ErSi contact on GaN(0001)
functional: ML-r2SCAN with HSE06 band edges
remark: this method failed a lab check; 4f levels left out
Φ_Bn: 0.62 eV

Ce6SiO5 (space group C2/m)
functional: ML-r²SCAN
estimated energy gap: 0.00 eV

monoclinic ordered Cs0.25Li0.75I (space group Pm), at 300 K
functional: ML-r2SCAN+rVV10
lattice thermal conductivity κ_pure of isotopically pure material: 0.47 W/m·K

orthorhombic PbSe3O10 (space group Pbcn)
functional: ML-r²SCAN
conduction-band effective mass: 0.99 m0

Nb3Mg on amorphous Al2O3
functional: ML-r²SCAN
remark: a learned potential made the glass; this method failed a lab check
effective work function of the metal on the dielectric: 3.47 eV

Ag(001) in contact with BaO-terminated cubic perovskite-structured BaZrO3(001)
functional: ML-r2SCAN+rVV10 with HSE06 band edges
Φ_Bn: 2.17 eV

tetragonal Pt3Pd6Zr2Hf (space group I4_1/amd)
functional: ML-r²SCAN
shear modulus: 88 GPa

silicon yttrium oxynitride glass (Y/(Si+Y) = 0.32, N/(N+O) = 0.53)
functional: ML-r²SCAN
remark: a learned potential made the glass
low-frequency dielectric constant: 11.6